Machine-learning estimates, not calculations

| formula | space group | case | theory | remark | result |
|---|---|---|---|---|---|
| 4H-SiC | - | germanium substituting for silicon paired with sulfur in place of one silicon atom | ML-estimated HSE06 | - | complex binding energy, Ge_Si(0) + S_Si(+1) → Ge_Si–S_Si(+1) 0.01 eV |
| wurtzite AlN | - | Co at an interstitial site and one C atom in place of a host N atom on neighbouring sites | ML-estimated HSE06 | - | stabilization energy of the pair in C_N(0) + Co_i(+1) → C_N–Co_i(+1) 1.87 eV |
| wurtzite GaN | - | O_N-Sr_Ga pair | ML-predicted HSE06 | - | binding energy (positive if they attract) (O_N(+1) + Sr_Ga(0) → O_N–Sr_Ga(+1)) 0.86 eV |
| Al2O3 | C2/m | Sn_int with charge +2, θ-phase | ML-estimated HSE06 | - | migration barrier 1.22 eV |
| cuprite (Cu2O) | - | calcium substituting for copper next to antimony in place of one copper atom | surrogate HSE06 | - | binding energy (positive if they attract) (Ca_Cu(+1) + Sb_Cu(+1) → Ca_Cu–Sb_Cu(+2)) -0.26 eV |
| Hf0.5Zr0.5O2 in hafnia's polar orthorhombic form, with Hf and Zr in alternate (001) planes | - | interstitially diffusing Si with charge +2 | estimated r2SCAN | - | migration barrier 1.7 eV |
| monoclinic ZrO2 | P21/c | O at an interstitial site and As substituting for Zr on neighbouring sites | estimated HSE06 | shallow levels aren't counted | thermodynamic +2/+1 level above the valence band 0.92 eV |
| β-Ga2O3 | C2/m | interstitial Fe next to interstitial vanadium (V, which isn't a vacancy) | ML-estimated HSE | - | binding energy (energy cost of separating the pair) for neutral pair from neutral constituents 0.47 eV |